Surrogate-model predictions

estimated r2SCAN+rVV10 run on FeAl6(100)/Cu2SiS3(010) (remark: this method failed a lab check: work of separation) finished: work of separation = 1.17 J m⁻²
estimated r2SCAN+rVV10 run on Fd-3m Si(111) on R-3m SrCN2(11-20) finished: work of separation = 1.39 J m⁻²
estimated r2SCAN+rVV10 run on Sr2TiO4(001)/Zr(0001) interface (remark: this method failed a lab check: a work of adhesion's change between two substrates) finished: work of separation = 1.86 J m⁻²
estimated r2SCAN+rVV10 run on SnWO4(010)/AlP(110) finished: work of separation = 0.6 J m⁻²
estimated r2SCAN+rVV10 run on I4/mcm CoSn2(110) on P63mc BeO(10-10) (remark: this method failed a lab check: work of separation) finished: work of separation = 0.76 J m⁻²
estimated r2SCAN+rVV10 run on Sr2Nb2O7(010)/KTbS2(10-14) finished: work of separation = 0.69 J m⁻²
estimated r2SCAN+rVV10 run on α-W(111)/MgI2(01-11) (remark: this method failed a lab check: work of separation) finished: work of separation = 1.18 J m⁻²
estimated r2SCAN+rVV10 run on MoN(10-10)/TiAlN2(001) [rock salt (100)] finished: work of separation = 3.55 J m⁻²